Estimates, from a fitted model

Columns: ML-estimated direct gap [eV]; ML-estimated hardness H [gigapascals]
CsLi5V4NiO14, 3.4 4.49
Al0.0046Si0.0414Ge0.945Mg0.009, 1.0 6.3
GdFe2O4, 1.1 6.7
CaMg2P2, 2.9 4.76
Cs2NaI3, 5.2 0.235
Zr0.99BaH0.01N2, 2.0 7.2
HfAgGaSe4, 1.6 2.49
Ti0.34Ga1.66O3, 4.7 10.3
TeNCl, 2.8 0.99
Rb4Eu6Ho2Ge4S19, 2.0 2.09
Cs2PdSi2, 1.7 2.24
Pb0.22Sr0.78Ti0.995Mn0.005O3, 3.5 7.2
Cr1.39Ga0.61O3 (#167), 3.8 19.3
AgSnSe1.98S0.02, 0.9 1.00
SrTmLiS3, 3.8 2.72
AgLaO2 (#166), 4.3 3.77